Machine-learning estimates for materials that may not exist (not first-principles results).

When Lu3VTe3 (C2/m) is calculated with ML-DFT-r2SCAN (remark: without LO-TO splitting), the ω_max(Γ) is 226 1/cm.
We ran ML-DFT-r2SCAN on ordered Ba0.5Ca0.5Cu2Sn2O7 (I4/mmm) (remark: without LO-TO splitting) and found that its ω_max(Γ) is 706 1/cm.
We ran ML-DFT-r2SCAN on Ba9Al14Pb3O32 (I-43d) (remark: without LO-TO splitting) and found that its ω_max(Γ) is 949 1/cm.
When Ba9Zn12In6Ni (Cmcm) is calculated with ML-DFT-r2SCAN (remark: without LO-TO splitting), the ω_max(Γ) is 202 1/cm.
We ran ML-r²SCAN+U on chromium tantalate (Pmc2_1) (remark: without LO-TO splitting) and found that its ω_max(Γ) is 853 1/cm.
We ran ML-DFT-r2SCAN on Ag2Cr3Ti4Si3O24 (R32) (remark: without LO-TO splitting) and found that its ω_max(Γ) is 1113 1/cm.
When CaMgCdP2 (P3m1) is calculated with ML-r²SCAN0 (remark: without LO-TO splitting), the ω_max(Γ) is 327 1/cm.
When Ba3La2FeMo2O10 (P4/mmm) is calculated with ML-DFT-r2SCAN (remark: without LO-TO splitting), the ω_max(Γ) is 681 1/cm.
When CrSeO4 (Cmcm) is calculated with ML-PBEsol+U (remark: without LO-TO splitting), the ω_max(Γ) is 887 1/cm.
When K2Cu2NpTe4 (P2/c) is calculated with ML-r²SCAN+rVV10 (remark: without LO-TO splitting), the ω_max(Γ) is 186 1/cm.
We ran ML-r²SCAN+rVV10 on Al4Si3Ag6O15 (P2_1) (remark: without LO-TO splitting) and found that its ω_max(Γ) is 1039 1/cm.
When KYTe2 (I4_1/amd) is calculated with ML-r²SCAN+rVV10 (remark: without LO-TO splitting), the ω_max(Γ) is 163 1/cm.
When Sr3ThS7 (Imm2) is calculated with ML-r²SCAN+rVV10 (remark: without LO-TO splitting), the ω_max(Γ) is 497 1/cm.
We ran ML-DFT-HSE06 on GdYGaAlO6 (I4_1/a) (remark: without LO-TO splitting) and found that its ω_max(Γ) is 756 1/cm.
When C10H13NO6 (P1) is calculated with ML-DFT-r2SCAN (remark: without LO-TO splitting), the ω_max(Γ) is 3328 1/cm.
When LiBe4P3 (Cm) is calculated with ML-r²SCAN+rVV10 (remark: without LO-TO splitting), the ω_max(Γ) is 629 1/cm.
We ran ML-r²SCAN+U on In3FeS6 (Cmc2_1) (remark: without LO-TO splitting) and found that its ω_max(Γ) is 374 1/cm.
When barium digermanate (Cmce) is calculated with ML-r²SCANh (remark: without LO-TO splitting), the ω_max(Γ) is 892 1/cm.
We ran ML-DFT-r2SCAN on CaRh2Si2 (Fddd) (remark: without LO-TO splitting) and found that its ω_max(Γ) is 456 1/cm.
We ran ML-r²SCAN+U on Ba2FeScO5 (P-1) (remark: without LO-TO splitting) and found that its ω_max(Γ) is 715 1/cm.
When KSnS3 (P-42m) is calculated with ML-r²SCAN+rVV10 (remark: without LO-TO splitting), the ω_max(Γ) is 414 1/cm.
When Ba2TiSnN4 (P2_1/c) is calculated with ML-DFT-r2SCAN (remark: without LO-TO splitting), the ω_max(Γ) is 803 1/cm.
We ran ML-r²SCAN+U on GdMn2Re2Ge2O15 (Cmme) (remark: without LO-TO splitting) and found that its ω_max(Γ) is 913 1/cm.
When Ba2GaNbO6 (P-3m1) is calculated with ML-DFT-r2SCAN (remark: without LO-TO splitting), the ω_max(Γ) is 794 1/cm.
When CdCu2GaF8 (C2/c) is calculated with ML-DFT-r2SCAN (remark: without LO-TO splitting), the ω_max(Γ) is 546 1/cm.
When NaTiTaO5 (C2/c) is calculated with ML-DFT-r2SCAN (remark: without LO-TO splitting), the ω_max(Γ) is 943 1/cm.
When Na2SiS3 (C2/c) is calculated with ML-DFT-r2SCAN (remark: without LO-TO splitting), the ω_max(Γ) is 608 1/cm.
When In2(HAsO3)3 (P6_3/m) is calculated with ML-DFT-r2SCAN (remark: without LO-TO splitting), the ω_max(Γ) is 2772 1/cm.
We ran ML-DFT-r2SCAN on Sr2GeO2S2 (P2_1/m) (remark: without LO-TO splitting) and found that its ω_max(Γ) is 714 1/cm.
We ran ML-DFT-r2SCAN on gadolinium vanadate (P2/c) (remark: without LO-TO splitting) and found that its ω_max(Γ) is 849 1/cm.
When K3RbPaReF15 (Cm) is calculated with ML-r²SCAN+rVV10 (remark: without LO-TO splitting), the ω_max(Γ) is 654 1/cm.
We ran ML-r²SCANh on hafnium germanate (Cmmm) (remark: without LO-TO splitting) and found that its ω_max(Γ) is 819 1/cm.